Estimates for ideal, clean interfaces

Crystal	Theory	Remark	Work of separation W_sep [J/m^2]
Pt (001)/O-terminated PtCoO2 (01−11) stack	ML-predicted r2SCAN+rVV10	this method has passed no lab check, and failed one on pairs that react	2.29
C2221 Y3TaO7(010) on P4/nmm BiOF(001)	ML-predicted r2SCAN+rVV10	-	0.96
MgAl2C2 (0001) [P-3m1]/TiS2 (0001) [P-3m1]	ML-predicted r2SCAN+rVV10	-	1.42
CoSn (10-10) [P6/mmm]/RuP2 (010) [Pnnm]	ML-predicted r2SCAN+rVV10	this method failed a lab check: work of separation	3.16
CsICl2 (10-11) [R-3m]/HfSiO4 (110) [I4_1/amd]	ML-predicted r2SCAN+rVV10	-	0.5
Ba2HfS4 (110) [I4/mmm]/RbNdO2 (10-14) [R-3m]	ML-predicted r2SCAN+rVV10	-	0.72
Rb2PtS2 (011) [Immm]/Al2O3 (100) [C2/m]	ML-predicted r2SCAN+rVV10	-	0.35
MgCu2 (111) [Fd-3m]/InAs (111)A [F-43m]	ML-predicted r2SCAN+rVV10	this method failed a lab check: work of separation	1.74
Au (110) [Fm-3m]/LaYO3 (100) [Pnma]	ML-predicted r2SCAN+rVV10	this method failed a lab check: work of separation	1.13
Pd7Se4 (100) [P2_12_12]/ZrO2 (001) [P4_2/nmc]	ML-predicted r2SCAN+rVV10	this method failed a lab check: work of separation	1.06
Sn (110) [I4_1/amd]/In (110) [I4/mmm]	ML-predicted r2SCAN+rVV10	-	1.13
Sc (0001)/C-terminated W2C (110) stack	ML-predicted r2SCAN+rVV10	this method has passed no lab check, and failed one on pairs that react	4.23